A machine-learned model estimated all of the following values to approximate the stated functional; they are not calculations or measurements. Some random noise has been added.

System: the (Naᵢ + Ba_{Zr}) complex in monoclinic ordered Hf₀.₅Zr₀.₅O₂ (No. 7, compositionally ordered alloy); functional: surrogate HSE06; binding energy of the complex (isolated defects minus complex) for neutral defects: 4.91 eV.
For the pair binding energy for neutral pair from neutral constituents (energy cost of separating the pair) for the O_{i}-Cl_{O} complex in bixbyite diindium trioxide (Ia-3), the surrogate HSE06 value is 0.9 eV.
[surrogate HSE06] The association energy for neutral defects (isolated defects minus complex) for the complex formed by nitrogen at a substitutional site and an interstitial gold atom in cubic diamond (C) is 4.6 eV.
For a system consisting of a Ga–vacancy defect pair (Ga_Y–V_Y) in cubic yttrium sesquioxide (Ia-3, cubic), the surrogate HSE06 binding energy (positive if they attract) (between neutral defects) is -0.4 eV.
In surrogate HSE06, the binding energy (positive if they attract) (between neutral defects) associated with the Pd_i–V_La center in hexagonal La2O3 (P-3m1) is about 5.98 eV.
For reference, the surrogate HSE06 binding energy (positive means attraction) for neutral defects for the vacancy-Ti pair ($\mathrm{Vac_{Al}}$–$\mathrm{Ti_{i}}$) in zinc-blende aluminium arsenide (F-43m) is about 4.75 eV.
Q: What is the surrogate HSE06 pairing energy for neutral pair from neutral constituents (isolated defects minus complex) for a Cl–N defect pair (Cl_{i}–N_{i}) in zinc-blende aluminum arsenide (F-43m, cubic)? A: about 1.5 eV.
According to surrogate HSE06, the binding energy (neutral pair from neutral constituents, positive = bound) for a nearest-neighbor Oᵢ–Ca_B pair in zinc blende boron nitride equals 1.6 eV.
The surrogate HSE06 data give the association energy (neutral defects, positive = bound) for a vacancy of O next to Mo on Cu's site in Cu2O (Pn-3m) as 0.77 eV.
If you need the binding energy (positive if they attract) (between neutral defects) for the (Te_O–Zr_Mg) defect complex in rock-salt magnesium monoxide, surrogate HSE06 gives -0.5 eV.
The surrogate HSE06 result for the binding energy (cost of moving the two defects far apart, all species neutral) of substitutional copper on the W site paired with hydrogen occupying one S site at nearest-neighbour distance in single-layer WS2 is 2.1 eV.
For the binding energy (positive if they attract) (between neutral defects) for the As–Pd complex (As_O–Pd_Sc) in C-type Sc2O3, the surrogate HSE06 value is 2.0 eV.
Here the pairing energy (positive means attraction) for neutral pair from neutral constituents for a pair made of As-site Si and Ti at an interstitial site in cubic gallium arsenide is given by surrogate HSE06 as 1.9 eV.
We report the surrogate HSE06 binding energy (positive if they attract) (between neutral defects) for Cl on O's site next to interstitial Ni in wurtzite BeO (P63mc) as 0.0 eV.
For Nb(Mg)-Y(Mg) in B1 MgO, the surrogate HSE06 binding energy of the complex for neutral defects (isolated defects minus complex) is 1.5 eV.
Here the association energy for neutral defects (energy cost of separating the pair) for a Mg–Bi defect pair (Mg_Zr–Bi_O) in baddeleyite (ZrO2) is given by surrogate HSE06 as 3.6 eV.
Result for a pair made of a Se-for-C substitution and a Sb-for-C substitution (Se_{C}–Sb_{C}) in 3C-carborundum (F-43m), surrogate HSE06 level, binding energy of the complex (neutral defects, > 0 is attractive): about 0.11 eV.
Surrogate HSE06 binding energy (positive if they attract) (between neutral defects) for Br on O's site next to C on Mg's site in MgO (Fm-3m): 1.90 eV.
